{"compound": "TiScB3", "space_group": "Cmcm", "system": "(021) face", "method": "ML-DFT (PBEsol)", "work function [eV]": 3.8}